La4NiSm2P7 (space group Immm) by ML-r2SCAN → shear modulus G 43.9 GPa
MgNb2Ir3Sb3 (space group Cc) by ML-r2SCAN → shear modulus G 73 GPa